Estimates, from a fitted model

# ML-estimated Debye temperature [K]; ML-estimated coefficient of thermal conductivity [W/(m K)]; ML-estimated bulk modulus [GPa]; ML-estimated atomic volume [Å³ per atom]; ML-estimated formation enthalpy [eV per atom]
Ti1.007S1.89Te0.11 [P-3m1] is 315 3.21 44.2 19.6 -1.41
LaFePO0.96F0.04 is 362 3.70 98 16.8 -2.13
Sr3CuSi3N3 is 383 3.10 74 18.5 -0.67
Bi0.7728Sb0.0672Ir0.9Se is 254 3.60 132 21 -0.39
LaP2Ir2 is 302 11.3 173 17.4 -1.08
Sr2Mg2Sn3PtO12 is 462 2.23 158 12.0 -2.31
Li2V2Re2O is 361 12.3 182 12.3 -0.77
ErFe4Ga is 360 11.6 129 14.5 -0.24